Task: estimate the ML-r2SCAN result for Mg3MnO4 in R-3m.
Answer: estimated band gap 2.60 eV

Q: What does ML-HSE06 give for Cu2ScY in P4/mmm?
A: The estimated band gap is 0.00 eV.

Task: estimate the ML-r2SCAN+rVV10 with HSE06 band edges result for a cubic AuZn (110)/cubic GaP (110) Schottky contact (remark: this method failed a lab check).
Answer: n-type Schottky barrier height 1.27 eV

Q: What does ML-r2SCAN give for BiRu on top of amorphous ZrO2 (remark: a learned potential made the glass; this method failed a lab check)?
A: The effective work function (EWF) is 4.34 eV.

Q: What does ML-r2SCAN+rVV10 give for Fe2Ba3O6 in R-3 (for T = 300 K)?
A: The κL (isotopically pure) is 2.09 W/m-K.

Q: What does ML-r2SCAN give for a Cr4W(211) slab in I4/m?
A: The WF is 4.09 eV.

Task: estimate the ML-r2SCAN and r2SCAN+rVV10 result for NaGeAs in P6_3mc.
Answer: high-frequency relative permittivity 10.0

Q: What does ML-r2SCAN give for Hf3Sb on top of amorphous Al2O3 (remark: a learned potential made the glass)?
A: The unrelaxed work of adhesion is 1.72 J m⁻².